| Crystal | Method | Remark | Static dielectric constant |
|---|---|---|---|
| amorphous 63.3CaO–25.6SiO2–11.1Al2O3 (mol%) | ML-r2SCAN | a learned potential made the glass | 10.3 |
| amorphous Si19Sn18Se63 | ML-r2SCAN | a learned potential made the glass | 13.6 |
| amorphous Zr50La46Sb4 oxide | ML-r2SCAN | a learned potential made the glass | 24.3 |
| amorphous 48.2Ga2O3–17In2O3–13.4Al2O3–21.4SiO2 (mol%) | ML-r2SCAN | a learned potential made the glass | 10.7 |
| amorphous 67B2O3–33Sc2O3 (mol%) | ML-r2SCAN | a learned potential made the glass | 8.1 |
| amorphous Sb27Ag6Se67 | ML-r2SCAN | a learned potential made the glass | 24.2 |
| amorphous Si0.91B0.09O0.25N1.137 | ML-r2SCAN | a learned potential made the glass | 7.6 |
| amorphous 39.9In2O3–53.1ZnO–7SnO2 (mol%) | ML-r2SCAN | a learned potential made the glass | 15.1 |
| amorphous Ga20Se17Te63 | ML-r2SCAN | a learned potential made the glass | 25.2 |
| amorphous Ta89Zr6Ga5 oxide | ML-r2SCAN | a learned potential made the glass | 18.5 |
| amorphous LaZrOxNy (La:Zr = 94:6, O:N = 80:20) | ML-r2SCAN | a learned potential made the glass | 27.5 |
| amorphous Y43Al40Hf17 oxide | ML-r2SCAN | a learned potential made the glass | 15.0 |
| amorphous 59.2SiO2–25.4K2O–10.6B2O3–4.9P2O5 (mol%) | ML-r2SCAN | a learned potential made the glass | 5.59 |
| amorphous Zr0.66Hf0.34O1.128N0.581 | ML-r2SCAN | a learned potential made the glass | 26.7 |
| amorphous Y54Zr24Hf22 oxynitride with 5% N | ML-r2SCAN | a learned potential made the glass | 20.6 |
| amorphous La29Te26Ta25Nb20 oxide | ML-r2SCAN | a learned potential made the glass | 20.1 |
| amorphous As25Hf22Se53 | ML-r2SCAN | a learned potential made the glass | 15.4 |
| amorphous 63.9HfO2–14.2Ga2O3–17.8SiO2–4.1Al2O3 (mol%) | ML-r2SCAN | a learned potential made the glass | 13.5 |
| amorphous 60.5TiO2–18.5SrO–18.5HfO2–2.6Ta2O5 (mol%) | ML-r2SCAN | a learned potential made the glass | 22.5 |
| amorphous 62.2SrO–22Bi2O3–15.9SiO2 (mol%) | ML-r2SCAN | a learned potential made the glass | 14.7 |
| amorphous 74Bi2O3–26Ta2O5 (mol%) | ML-r2SCAN | a learned potential made the glass | 27.6 |
| amorphous Si0.65La0.35O1.238N0.391 | ML-r2SCAN | a learned potential made the glass | 12.7 |
| amorphous Ge39Sb15Se46 | ML-r2SCAN | a learned potential made the glass | 22.6 |
| amorphous Y0.56Zr0.44O0.058N1.108 | ML-r2SCAN | a learned potential made the glass | 23.8 |
| amorphous 60.2Ga2O3–16.8Al2O3–23ZnO (mol%) | ML-r2SCAN | a learned potential made the glass | 10.8 |
| amorphous 55.1SiO2–25.4Y2O3–19.6Ta2O5 (mol%) | ML-r2SCAN | a learned potential made the glass | 12.0 |
| amorphous 62.7SnO2–29.2GeO2–8.1Al2O3 (mol%) | ML-r2SCAN | a learned potential made the glass | 12.3 |
| amorphous As60W9Se31 | ML-r2SCAN | a learned potential made the glass | 13.8 |
| amorphous Ba53Zr47 oxide | ML-r2SCAN | a learned potential made the glass | 17.2 |
| amorphous Si0.67La0.33O0.88N0.637 | ML-r2SCAN | a learned potential made the glass | 13.5 |
| amorphous 38.4Nb2O5–21.6Al2O3–40TiO2 (mol%) | ML-r2SCAN | a learned potential made the glass | 19.6 |
| amorphous 66.7Al2O3–28.3SiO2–5TiO2 (mol%) | ML-r2SCAN | a learned potential made the glass | 7.9 |